Estimated by a model fitted to DFT

We ran estimated r²SCAN+rVV10 on F-43m InP(111)B on R-3m KSmS2(0001) and found that its separation work is 0.46 J m-2.

We ran estimated r²SCAN+rVV10 on NaI(110) [Fm3̄m] on a Cu₂HgSiTe₄(103) [I4̄2m] substrate and found that its separation work is 0.32 J m-2.

When PdGe(011) [Pnma] on an AlNbO₄(201̄) [C2/m] substrate is calculated with estimated r²SCAN+rVV10 (remark: this method failed a lab check: work of separation), the separation work is 0.49 J m-2.

We ran estimated r²SCAN+rVV10 on Pm-3m RuAl(100) on Im-3m V(100) and found that its separation work is 8.51 J m-2.

We ran estimated r²SCAN+rVV10 on PrHg(110) [Pm3̄m] on a Mo₂GaC(101̄0) [P6₃/mmc] substrate and found that its separation work is 1.92 J m-2.

We ran estimated r²SCAN+rVV10 on Fd-3m LiGa(100) on P42/mnm TiO2(101) (remark: this method failed a lab check: work of separation) and found that its separation work is 1.47 J m-2.

We ran estimated r²SCAN+rVV10 on Sr₃GaN₃(0001) [P6₃/m] on a BeSe(111)A [F4̄3m] substrate and found that its separation work is 1.59 J m-2.

When Im-3m Fe(100) on Pnma PtGe(011) is calculated with estimated r²SCAN+rVV10, the separation work is 2.75 J m-2.

We ran estimated r²SCAN+rVV10 on SrAl₄O₇(100) [C2/c] on a BeSiN₂(100) [Pna2₁] substrate and found that its separation work is 1.8 J m-2.

We ran estimated r²SCAN+rVV10 on BaTiO₃(110) [P4mm] on a KYS₂(101̄4) [R3̄m] substrate and found that its separation work is 1.02 J m-2.

When Fm-3m La(111) on P-6m2 TaN(11-20) is calculated with estimated r²SCAN+rVV10, the separation work is 3.12 J m-2.

We ran estimated r²SCAN+rVV10 on Ti₃AlC(100) [Pm3̄m] on a PbBr₂(100) [Pnma] substrate (remark: this method failed a lab check: work of separation) and found that its separation work is 1.08 J m-2.

When Ir₂P(100) [Fm3̄m] on a ScB₂(112̄0) [P6/mmm] substrate is calculated with estimated r²SCAN+rVV10, the separation work is 5.7 J m-2.

We ran estimated r²SCAN+rVV10 on ZrB₁₂(111) [Fm3̄m] on a Co₂MnAl(111) [Fm3̄m] substrate and found that its separation work is 5.19 J m-2.

When TmTl(110) [Pm3̄m] on a SrMoO₄(001) [I4₁/a] substrate is calculated with estimated r²SCAN+rVV10 (remark: this method failed a lab check: work of separation), the separation work is 1.38 J m-2.

When P63/mmc Sm(0001) on Fm-3m ThSe(100) is calculated with estimated r²SCAN+rVV10, the separation work is 1.59 J m-2.

We ran estimated r²SCAN+rVV10 on NdZn(110) [Pm3̄m] on a BaCeO₃(001) [Pnma] substrate (remark: this method failed a lab check: work of separation) and found that its separation work is 1.93 J m-2.

When P4/mmm TiAl(101) on P4/mmm BaNb4O6(001) is calculated with estimated r²SCAN+rVV10, the separation work is 1.9 J m-2.

When Ta(110) deposited on NbC(001) is calculated with estimated r²SCAN+rVV10 (remark: this method has passed no lab check, and failed one on pairs that react), the ideal work of separation (W_sep) is 3.94 J m-2.

When Pd(100) [Fm3̄m] on a ScB₂(101̄1) [P6/mmm] substrate is calculated with estimated r²SCAN+rVV10, the separation work is 4.01 J m-2.

When P42/mnm MoO2(101) on P63/mmc Hf2S(0001) is calculated with estimated r²SCAN+rVV10, the separation work is 4.34 J m-2.

We ran estimated r²SCAN+rVV10 on Mo(110) [Im3̄m] on a TaAs(001) [I4₁md] substrate and found that its separation work is 5.05 J m-2.

We ran estimated r²SCAN+rVV10 on TiAl(101) deposited on PdCoO₂(011̄1) (remark: this method has passed no lab check, and failed one on pairs that react) and found that its ideal work of separation (W_sep) is 4.59 J m-2.

When Ta₂Se₃(101̄) [P2₁/m] on a Mn₂Au(001) [I4/mmm] substrate is calculated with estimated r²SCAN+rVV10, the separation work is 1.57 J m-2.